Surrogate-model predictions

According to ML-predicted r2SCAN+rVV10, IrGe (011) on Ti5Al2C3 (0001) has a work of separation (WoS) of 4.35 J/m^2.